Estimated by a model fitted to DFT

## Ca (001) on V₂C (111) (ζ-Fe2N structure)
estimated r2SCAN+rVV10 results
remark: this method has passed no lab check, and failed one on pairs that react
work of separation (WoS): 2.1 J/m^2

## Gd₃BiO₃ (201̄)/PbI₂ (0001) [4H polytype] stack
estimated r2SCAN+rVV10 results
work of interfacial separation: 0.8 J/m^2

## LiGa (110)/NiO (100) stack
estimated r2SCAN+rVV10 results
remark: this method failed a lab check: work of separation
work of interfacial separation: 1 J/m^2

## ZnPtF₆ (011̄2)/Sr₃P₂O₈ (0001) stack
estimated r2SCAN+rVV10 results
work of interfacial separation: 0.5 J/m^2